## a-HfO2 covered by Y3Ag
ML-r²SCAN results
remark: a learned potential made the glass; this method failed a lab check
effective workfunction Φ_eff: 3.30 eV